P63/mmc V2GaC(0001) on I4/mmm K2MgH4(001) by ML-r²SCAN+rVV10 (remark: this method failed a lab check) -> work of separation W_sep 0.75 J/m²
As2 Ge1 O6 Si1 (#148), (0001)-oriented surface, from the bulk band edges by ML-r²SCAN+U -> ionisation energy 5.74 eV
TlRe3Se4Cl2 (P-1), Cl vacancy, in the growth that favours it most by ML-r²SCAN+rVV10 with HSE06 band edges (remark: further charges may be stable) -> ΔH_f (E_F = E_VBM + E_g/2) 1.12 eV
LaPrF6 (P321), neutral La vacancy, La-rich by ML-r2SCAN meta-GGA -> defect formation energy 16.49 eV